glassy Hf-B-O-N (cation ratio Hf:B = 51:49, N/(N+O) = 0.17)
functional: ML-DFT (r2SCAN)
remark: a learned potential made the glass
static k value: 12.5